Estimated by a model fitted to DFT

formula	functional	remark	result
interface between Al (111) and TiC (001) (rock salt type)	ML-estimated r²SCAN+rVV10	this method has passed no lab check, and failed one on pairs that react	work of separation (WoS) 2.04 J m⁻²
VIr3 (111)/RbHgF3 (100) junction	ML-estimated r²SCAN+rVV10	this method failed a lab check: work of separation	work of interfacial separation 2.13 J m⁻²
Nb (110)/CuMnAs (100) junction	ML-estimated r²SCAN+rVV10	-	work of interfacial separation 3.3 J m⁻²
Pm-3m SmRh(110) on Pm-3m Ca3SnO(110)	ML-estimated r²SCAN+rVV10	this method failed a lab check: work of separation	work of interfacial separation 1.34 J m⁻²
Pnma BaSi2O5(100) on P63mc ZnS(0001)A [4H polytype]	ML-estimated r²SCAN+rVV10	-	work of interfacial separation 0.23 J m⁻²
Tc (0001)/Zr5Te4 (110) junction	ML-estimated r²SCAN+rVV10	-	work of interfacial separation 2.18 J m⁻²
Pd(001) on C(110) (diamond structure)	ML-estimated r²SCAN+rVV10	this method failed its lab check	work of separation (WoS) 4 J m⁻²
interface between Ca (111) and Mg-terminated MgB2 (0001) (aluminium diboride type)	ML-estimated r²SCAN+rVV10	this method has passed no lab check, and failed one on pairs that react	work of separation (WoS) 1.3 J m⁻²